Approximate values: calculated results with some random noise added.

For a system consisting of C on O's site next to La on Al's site in α-Al2O3 (R-3c) (remark: C_O–La_Al(+4) may not be converged; the host may rearrange around C_O–La_Al(+2); the host may rearrange around C_O–La_Al(+4)), the approximate HSE06 E_CBM - E(4+/2+) is about 6.61 eV.
Our approximate r2SCAN estimate of the work per unit area to separate the interface without relaxation for the a-ZrO2–crystalline Cr3Nb interface, interfacial oxygen 4.5 nm⁻² (remark: a learned potential made the glass) is about 3.00 J m⁻².
When Si_Al-v_N in 2H-AlN is treated with approximate PBE0, the metastable E(2−/3−) - E_VBM is 5.85 eV.
Modelling the boron impurity in a cavity of the amorphous Ti0.50(Si,Ge)0.50 overlayer at its contact with the Si0.5Ge0.5 substrate (site 3, neighbouring 3 Ti, 3 Ge and 1 Si, sample 3) with approximate HSE06 + SOC, one finds that the segregation energy relative to the bulk is about -1.35 eV.
